# Properties predicted by machine learning for real and hypothetical materials (not calculations)

Q: What does ML-r2SCAN+U give for Cu$_{2}$CeKF$_{8}$ in I422, No. 97 (remark: without LO-TO splitting)?
A: The maximum zone-center phonon frequency (no LO-TO splitting) is 491 1/cm.